Surrogate-model predictions for real and hypothetical materials (not first-principles results)

Within ML-DFT-r2SCAN, the Y11Pt4Cd9 (230) surface (Cmmm, no. 65) is found to have a work function of 3.44 eV.